ML estimates for known or invented materials:

Calculations on an AcNi3(10-10) slab (space group P63/mmc) with ML-RPBE yield a C adsorption energy (RPBE) of 1.9 eV.
Calculations on AlNb in contact with a-HfO2 with ML-r²SCAN (remark: a learned potential made the glass) yield an unrelaxed work of adhesion of 2.2 J m⁻².
Calculations on the Cu host with Sb solute at T = 750 K with ML-r²SCAN yield a grain boundary segregation free energy of -0.7 eV.
With ML-r²SCAN, we obtain for Ho3CuSnS7 (space group P63) a low-frequency dielectric constant of 15.